Surrogate-model predictions

Task: estimate the ML-predicted hybrid DFT (HSE06) result for a molybdenum–lithium defect pair (Mo_Cu–Li_i) in cuprite (Cu2O) (remark: shallow levels aren't counted).
Answer: charge-state transition level (2+/+) referenced to the VBM 0.87 eV

Q: What does estimated hybrid DFT (HSE06) give for a hafnium–tungsten defect pair (Hf_O–W_Si) in hafnon (HfSiO4) (remark: shallow levels aren't counted)?
A: The charge-state transition level (2-/3-) referenced to the VBM is 6.64 eV.

Task: estimate the estimated hybrid DFT (HSE06) result for a lanthanum–cobalt defect pair (La_Hf–Co_i) in monoclinic HfZrO4 (hafnium zirconium oxide) in Pc (an ordered alloy) (remark: shallow levels aren't counted).
Answer: charge-state transition level (0/-) referenced to the VBM 4.32 eV

Task: estimate the ML-hybrid DFT (HSE06) result for Re on Ga's site next to Zn on Ga's site in zinc-blende GaAs in F-43m (remark: shallow levels aren't counted).
Answer: charge-state transition level (+/0) referenced to the VBM 0.49 eV

Q: What does estimated hybrid DFT (HSE06) give for an indium–tantalum defect pair (In_Zr–Ta_Zr) in monoclinic ZrO2 (remark: shallow levels aren't counted)?
A: The charge-state transition level (+/0) referenced to the VBM is 0.4 eV.

Task: estimate the surrogate hybrid DFT (HSE06) result for a gallium–magnesium defect pair (Ga_Zn–Mg_Ga) in monoclinic InGaZnO4 (indium gallium zinc oxide) in P2/m (an ordered alloy) (remark: shallow levels aren't counted).
Answer: charge-state transition level (+/0) referenced to the VBM 0.05 eV

Q: What does ML-estimated hybrid DFT (HSE06) give for a fluorine–palladium defect pair (F_C–Pd_Si) in 4H-SiC (remark: shallow levels aren't counted)?
A: The charge-state transition level (+/0) referenced to the VBM is 1.66 eV.

Task: estimate the ML-hybrid DFT (HSE06) result for a selenium–cobalt defect pair (Se_O–Co_i) in rutile GeO2 in P42/mnm (remark: shallow levels aren't counted).
Answer: charge-state transition level (2+/+) referenced to the VBM 2.38 eV

Task: estimate the ML-hybrid DFT (HSE06) result for Ag on Hf's site next to C on Hf's site in monoclinic HfO2 in P21/c (remark: shallow levels aren't counted).
Answer: charge-state transition level (3-/5-) referenced to the VBM 4.83 eV

Q: What does ML-estimated hybrid DFT (HSE06) give for a sodium–tin defect pair (Na_Ti–Sn_Ti) in anatase TiO2 in I41/amd (remark: shallow levels aren't counted)?
A: The charge-state transition level (-/3-) referenced to the VBM is 1.5 eV.

Task: estimate the ML-hybrid DFT (HSE06) result for a nitrogen–beryllium defect pair (N_O–Be_i) in monoclinic Ga2O3 (remark: shallow levels aren't counted).
Answer: charge-state transition level (3+/+) referenced to the VBM 0.94 eV

Task: estimate the ML-estimated hybrid DFT (HSE06) result for a zirconium–fluorine defect pair (Zr_Ga–F_i) in wurtzite GaN in P63mc (remark: shallow levels aren't counted).
Answer: charge-state transition level (2+/+) referenced to the VBM 0.22 eV

Task: estimate the surrogate hybrid DFT (HSE06) result for a chlorine–carbon defect pair (Cl_O–C_i) in cubic MgO (magnesium oxide) in Fm-3m (remark: shallow levels aren't counted).
Answer: charge-state transition level (+/0) referenced to the VBM 4.15 eV

Task: estimate the estimated hybrid DFT (HSE06) result for a tin–yttrium defect pair (Sn_Cd–Y_Cd) in sphalerite-type CdTe (remark: shallow levels aren't counted).
Answer: charge-state transition level (3+/+) referenced to the VBM 0.61 eV

Q: What does ML-predicted hybrid DFT (HSE06) give for a tantalum–vacancy defect pair (Ta_Al–V_O) in θ-Al2O3 (remark: shallow levels aren't counted)?
A: The charge-state transition level (0/-) referenced to the VBM is 5.88 eV.

Task: estimate the ML-predicted hybrid DFT (HSE06) result for a platinum–chlorine defect pair (Pt_Si–Cl_i) in diamond cubic Si (remark: shallow levels aren't counted).
Answer: charge-state transition level (0/-) referenced to the VBM 0.93 eV

Q: What does ML-hybrid DFT (HSE06) give for Zn on Al's site next to Zr on Al's site in wurtzite AlN in P63mc (remark: shallow levels aren't counted)?
A: The charge-state transition level (+/0) referenced to the VBM is 0.4 eV.

Task: estimate the surrogate hybrid DFT (HSE06) result for Ge on In's site next to interstitial Ni in bixbyite In2O3 in Ia-3 (remark: shallow levels aren't counted).
Answer: charge-state transition level (2+/+) referenced to the VBM 1.96 eV

Task: estimate the ML-hybrid DFT (HSE06) result for an aluminum–indium defect pair (Al_Ti–In_Sr) in antiferrodistortive SrTiO3 (remark: shallow levels aren't counted).
Answer: charge-state transition level (2+/0) referenced to the VBM 0.41 eV

Task: estimate the ML-estimated hybrid DFT (HSE06) result for a boron–tellurium defect pair (B_Si–Te_O) in sinoite (Si2N2O) (remark: shallow levels aren't counted).
Answer: charge-state transition level (+/0) referenced to the VBM 1.82 eV

Task: estimate the ML-predicted hybrid DFT (HSE06) result for a carbon–iron defect pair (C_N–Fe_B) in h-BN (remark: shallow levels aren't counted).
Answer: charge-state transition level (+/0) referenced to the VBM 0.48 eV

Task: estimate the estimated hybrid DFT (HSE06) result for a selenium–strontium defect pair (Se_O–Sr_Si) in alpha-quartz SiO2 (remark: shallow levels aren't counted).
Answer: charge-state transition level (2+/+) referenced to the VBM 1.49 eV

Q: What does ML-predicted hybrid DFT (HSE06) give for a tellurium–tungsten defect pair (Te_O–W_Sc) in cubic Sc2O3 (remark: shallow levels aren't counted)?
A: The charge-state transition level (-/2-) referenced to the VBM is 5.23 eV.

Q: What does ML-estimated hybrid DFT (HSE06) give for a lithium–zirconium defect pair (Li_Si–Zr_Si) in beta-Si3N4 (remark: shallow levels aren't counted)?
A: The charge-state transition level (+/0) referenced to the VBM is 0.33 eV.

Q: What does surrogate hybrid DFT (HSE06) give for Te on O's site next to W on La's site in hexagonal La2O3 in P-3m1 (remark: shallow levels aren't counted)?
A: The charge-state transition level (3+/2+) referenced to the VBM is 2.8 eV.

Task: estimate the ML-predicted hybrid DFT (HSE06) result for a beryllium–tellurium defect pair (Be_Sn–Te_O) in rutile SnO2 in P42/mnm (remark: shallow levels aren't counted).
Answer: charge-state transition level (2+/0) referenced to the VBM 1.61 eV

Q: What does ML-predicted hybrid DFT (HSE06) give for C on F's site next to interstitial Na in CaF2 in Fm-3m (remark: shallow levels aren't counted)?
A: The charge-state transition level (2+/+) referenced to the VBM is 4.15 eV.

Task: estimate the ML-estimated hybrid DFT (HSE06) result for an oxygen–carbon defect pair (O_C–C_i) in diamond (C) (remark: shallow levels aren't counted).
Answer: charge-state transition level (2+/+) referenced to the VBM 0.31 eV

Q: What does ML-hybrid DFT (HSE06) give for an indium–lanthanum defect pair (In_Si–La_Zr) in tetragonal ZrSiO4 in I41/amd (remark: shallow levels aren't counted)?
A: The charge-state transition level (+/0) referenced to the VBM is 0.16 eV.

Q: What does ML-estimated hybrid DFT (HSE06) give for a vacancy–beryllium defect pair (V_Ge–Be_i) in alpha-Ge (remark: shallow levels aren't counted)?
A: The charge-state transition level (0/-) referenced to the VBM is 0.21 eV.